Estimated by a model fitted to DFT

Crystal, Case, Theory, Remark, Transition level above valence band (+1/0) [eV]
4H-SiC, first-neighbour pair formed by substitutional Sn on the Si site and Mg at a site normally held by Si, ML-estimated HSE06, shallow levels aren't counted, 0.27